Surrogate-model predictions

| Crystal | Method | Remark | Work of separation [J/m²] |
|---|---|---|---|
| HfSi$_2$(010) [Cmcm]/C(0001) [P6$_3$/mmc] junction | ML-estimated r²SCAN+rVV10 | - | 0.6 |
| P6/mmm YSi2(11-20) on Pm-3m MgAg(100) | ML-estimated r²SCAN+rVV10 | - | 1.6 |
| GaPO$_4$(10$\bar{1}$2) [P3$_1$21]/FeP$_2$(010) [Pnnm] junction | ML-estimated r²SCAN+rVV10 | - | 1.3 |
| Fm-3m Co2FeSi(111) on P63/mmc ScTe(10-13) | ML-estimated r²SCAN+rVV10 | - | 3 |
| TiRu(100) [Pm$\bar{3}$m]/AgInO$_2$(01$\bar{1}$2) [R$\bar{3}$m] junction | ML-estimated r²SCAN+rVV10 | this method failed a lab check: work of separation | 3.1 |
| V$_3$Sb(100) [Pm$\bar{3}$n]/Ti$_5$Se$_4$(110) [I4/m] junction | ML-estimated r²SCAN+rVV10 | - | 1.8 |
| Cmcm ScGe(010) on Cmcm CaPtO3(001) | ML-estimated r²SCAN+rVV10 | this method failed a lab check: work of separation | 3.2 |
| I4/mcm Mo5Ge3(101) on Fm-3m Co(100) | ML-estimated r²SCAN+rVV10 | - | 4.1 |
| Cr(110) [Im$\bar{3}$m]/Al(110) [Fm$\bar{3}$m] junction | ML-estimated r²SCAN+rVV10 | - | 3.4 |
| La(0001) [P6$_3$/mmc]/Ca$_2$Sn(100) [Pnma] junction | ML-estimated r²SCAN+rVV10 | this method failed a lab check: work of separation | 1.2 |
| Co(0001) coating on MgCO$_3$(10$\bar{1}$4) (calcite type) | ML-estimated r²SCAN+rVV10 | this method failed a lab check: a work of adhesion's change between two substrates | 0.5 |
| Mg(0001) [P6$_3$/mmc]/CdS(110) [F$\bar{4}$3m] junction | ML-estimated r²SCAN+rVV10 | this method failed a lab check: work of separation | 1 |
| Mg(0001) [P6$_3$/mmc]/CoGe(001) [C2/m] junction | ML-estimated r²SCAN+rVV10 | - | 2.5 |
| Fe$_4$N(111) [Pm$\bar{3}$m]/CaI$_2$(0001) [P$\bar{3}$m1] junction | ML-estimated r²SCAN+rVV10 | this method failed a lab check: work of separation | 0.1 |
| NbRh$_3$(111) [Pm$\bar{3}$m]/Na(110) [Im$\bar{3}$m] junction | ML-estimated r²SCAN+rVV10 | - | 1.6 |
| Cmcm ScGe2(021) on I4/m Nb5Se4(100) | ML-estimated r²SCAN+rVV10 | - | 1.1 |
| Ru(0001) on SiO2(100) (rutile structure) | ML-estimated r²SCAN+rVV10 | this method failed a lab check: a work of adhesion's change between two substrates | 0.5 |
| P4/mmm TiAl(110) on Fm-3m Ca(110) | ML-estimated r²SCAN+rVV10 | - | 1.4 |
| Ge$_2$ON$_2$(110) [Cmc2$_1$]/SiO$_2$(101) [P4$_1$2$_1$2] junction | ML-estimated r²SCAN+rVV10 | - | 2.5 |
| K(110) coating on Mo$_2$C(110) (ζ-Fe2N type) | ML-estimated r²SCAN+rVV10 | this method has passed no lab check, and failed one on pairs that react | 1.1 |
| Cu$_3$AsS$_4$(010) [Pmn2$_1$]/V$_2$O$_5$(001) [P2$_1$/m] junction | ML-estimated r²SCAN+rVV10 | - | 0.6 |
| Fm-3m TiN(100) on Fm-3m PmPo(100) | ML-estimated r²SCAN+rVV10 | - | 1.1 |
| W(110) coating on MoC(10$\bar{1}$0) (tungsten carbide type) | ML-estimated r²SCAN+rVV10 | this method has passed no lab check, and failed one on pairs that react | 6.1 |
| Fm-3m NaI(110) on P213 RuSi(110) | ML-estimated r²SCAN+rVV10 | - | 0.7 |